Machine-learning estimates, not calculations

monoclinic ZrO2 (space group P21/c), complex of a W_Zr substitution and a Cu_i interstitial / estimated HSE06 / binding energy of the pair in charge state -3 0.58 eV